CuLa3GeS7 (space group P63), substitutional Zr on the La site (Zr_La) by ML-DD-RSH-CAM (remark: further charges may be stable) => transition level above valence band (+1/0) 2.3 eV
BaHfB2O6 (space group R-3c), substitutional Si on the B site (Si_B) by ML-hybrid DFT (HSE06) (remark: further charges may be stable) => transition level above valence band (+1/0) 3.8 eV
K3OBr (space group Pm-3m), interstitial K by ML-hybrid DFT (HSE06) (remark: further charges may be stable) => transition level above valence band (+1/0) 2.3 eV
Sc2Se3 (space group C2/m), substitutional Hf on the Sc site (Hf_Sc) by ML-r2SCAN with HSE06 band edges (remark: further charges may be stable) => transition level above valence band (+1/0) 1.4 eV